ML-r2SCAN+D3 gives the (01-15) mu-Ta6Ni7 surface a surface energy γ of 2.82 J/m².
ML-r2SCAN gives the Hf3Sc/SiO2 interface (remark: a learned potential made the glass; this method failed a lab check) a WF_eff of 3.52 eV.
ML-r2SCAN+rVV10 gives K3La2Cl9 (Pmma) (at 300 K) a κL (isotopically pure) of 0.54 W/mK.
ML-r2SCAN gives the (100) HfTaMg3 surface (Cmcm) a workfunction of 3.66 eV.
ML-r2SCAN gives the (22-43) Mg2Ni surface (P6222) a workfunction of 3.75 eV.
ML-r2SCAN predicts that a-SiO2/(Ce,Ti)Ox/a-HfO2 (Ce:Ti = 75:25 in the interlayer) (remark: a learned potential made the glass; this method failed a lab check; the HfO2 is largely crystalline) has a threshold voltage shift of -0.449 V.
ML-HSE06 gives Sr2Se3S (C2/m) an ε_inf of 5.70.
ML-r2SCAN+rVV10 predicts that La2YScTe6 (P21/c) (at 300 K) has a κL (isotopically pure) of 1.01 W/mK.
ML-r2SCAN with HSE06's shift gives amorphous Hf0.82Ti0.14Sc0.04O1.98 (remark: a learned potential made the glass; this method failed a lab check) an estimated Tauc-plot optical bandgap of 4.37 eV.
ML-r2SCAN+rVV10 predicts that amorphous Zr0.84Ti0.1Hf0.06O2 (remark: a learned potential made the glass) has a formation energy E_f of -3.64 eV/atom.
ML-r2SCAN with hybrid band edges predicts that amorphous AlBO3 on SiGe (remark: a learned potential made the glass; this method failed a lab check) has a conduction band offset (AlBO3 relative to SiGe) of 3.02 eV.
ML-r2SCAN gives Ti2V6GeO21 (R-3c) (absolute temperature 300 K) a κL (isotopically pure) of 1.67 W/mK.
ML-r2SCAN+rVV10 predicts that trigonal Ti2O(0001) on a hexagonal CdSe(0001)A substrate (remark: this method failed a lab check) has a work of separation (WoS) of 2.49 J/m².
ML-r2SCAN+rVV10 gives La2SiO5 (C2/c) a shear modulus of 39.9 GPa.
ML-r2SCAN predicts that amorphous La36In28Ta22Ti14 oxide (remark: a learned potential made the glass) has a static dielectric constant of 21.4.
ML-HSE06+D3 gives Ag2In2TeSe3 (C2) a formation energy per atom of -0.44 eV/atom.
ML-r2SCAN predicts that amorphous Al89Si6Ca5 oxide (remark: a learned potential made the glass) has a static dielectric constant of 8.4.
ML-r2SCAN+rVV10 gives MnTe2S6 (C2/m) a formation energy per atom of -0.18 eV/atom.
ML-r2SCAN predicts that BaPtIrO6 (P-31c) (remark: without LO-TO splitting) has a top zone-centre optical mode of 681 1/cm.
ML-r2SCAN+rVV10 with HSE06 band edges gives an orthorhombic HfSi(110)/orthorhombic BeSiN2(100) stack (remark: this method failed a lab check) an electron Schottky barrier of 3.44 eV.
ML-r2SCAN+rVV10 with HSE06 band edges predicts that 1L TiS3 in contact with TaC(100) (remark: this method failed a lab check) has an electron Schottky barrier of 0.10 eV.
ML-HSE06 gives Pr_Cd in CdS (P63mc) (remark: further charges may be stable; 4f levels left out) an ε(+1/0) − Ev of 2.19 eV.
ML-r2SCAN predicts that Cs2BaFeCl6 (Fm-3m) has a shear modulus of 10.3 GPa.
ML-r2SCAN+rVV10 predicts that cubic MgPd(111) on a ferroelectric orthorhombic ZrO2(100) substrate (remark: this method failed a lab check) has a work of separation (WoS) of 1.27 J/m².